Estimates, from a fitted model

# ML-estimated E_g [eV]; ML-estimated average volume per atom [Å³]
Li0.2Ga1.3Zn0.8Ge0.7N3: 3.1 11.47
Tl2InGaSe3.92S0.08: 1.6 27.1
CaEuFeCuO5: 1.8 11.79
WO2.28F0.72: 3.1 13.58
Ga0.02V1.98O5: 2.1 12.70
AlV2YbO8: 3.3 12.39
CsErHgSe3: 2.5 30.4
Ho0.4Yb0.6Br3: 3.2 33.1
La1.6Y0.4CdS4 [I-43d]: 2.5 24.3
In2Ag2SnS6: 1.7 22.1
K2AgSbCl6: 2.8 28.9
InAs0.53Sb0.47: 0.13 30.8
K9Gd13S24: 3.6 26.4
BaLa2Te4: 1.5 36.1
Pt0.02Sc0.98NiSb: 0.26 18.67
HfSn9S20: 2.0 22.8
NaCr2.85Fe0.15O8: 1.4 13.66
GaCuBr4: 3.5 29.2
Au2Mo2O7: 2.3 13.85
Mn0.08Zn0.92S: 3.5 19.89
Sn6H2S13: 2.1 22.8
YV2Gd0.23Bi0.77O8: 2.8 13.74
Tl1.6Cs0.4O3: 1.8 16.16
MoS1.3Se0.7: 1.8 18.56